Output of a DFT surrogate for real and hypothetical materials (not calculations):

Task: estimate the ML-r2SCAN+rVV10 result for a-Si₀.₈₄Zr₀.₁₆O₁.₄₃N₀.₃₈ (remark: a learned potential made the glass).
Answer: modulus of elasticity 98 GPa